# Output of a DFT surrogate for materials that may not exist

With ML-r2SCAN+rVV10, we obtain for the (11-23) surface of SnTe (R-3) (from the bulk band edges) a valence band maximum below the vacuum level of 4.43 eV.
With ML-r2SCAN+U, we obtain for MgScTaO5 (P-1, triclinic) a predicted E_gap of 4.39 eV.
Calculations on the single-layer h-BN/Re(0001) interface with ML-r2SCAN+rVV10 with HSE06 band edges (remark: this method failed a lab check) yield a barrier height Φ_Bn of 2.15 eV.
Calculations on Ba4SrHfNb2O12 (R-3m, rhombohedral) with ML-r²SCAN yield a bulk modulus B of 128 GPa.
With ML-r2SCAN+D3, we obtain for amorphous bismuth-arsenic-selenium (17 at.% Bi, 54 at.% As and 29 at.% Se) (remark: a learned potential made the glass) a ΔE_form of -0.05 eV atom⁻¹.
Calculations on a (112)-oriented La2CuAu3Al4 surface (P-4m2, tetragonal) with ML-r²SCAN yield a WF of 3.78 eV.
Calculations on crystalline Ti3WN4 on amorphous SiO2 with ML-r²SCAN (remark: a learned potential made the glass) yield a work of separation with slabs frozen at the interface geometry of 0.88 J/m².
With ML-r2SCAN+rVV10, we obtain for Zn2Si7Te13 (R3) (temperature: 300) a κ_L (avg., isotopically pure, 300 K, r2SCAN-BTE) of 0.64 W m-1 K-1.
With ML-r2SCAN+rVV10 with HSE06 band edges, we obtain for PtGeSe(010) (Pca21) with a Co2MnSi(111) (Fm-3m) overlayer (remark: this method failed a lab check) a barrier height Φ_Bn of 0.23 eV.
Calculations on HfAl2Sn (Pm-3m) with ML-r²SCAN (remark: without LO-TO splitting) yield a highest Γ-point phonon frequency of 264 cm^-1.
Calculations on the interface of In0.5Al0.125Ga0.375P with In0.4375Al0.0625Ga0.5P on AlAs(001) with ML-HSE06 with spin–orbit coupling (remark: this method failed a lab check) yield a barrier height for electrons going from In0.5Al0.125Ga0.375P to In0.4375Al0.0625Ga0.5P of 0.00 eV.
Calculations on LiPbPO4 (R-3m, rhombohedral) with ML-HSE yield a predicted E_gap of 5.02 eV.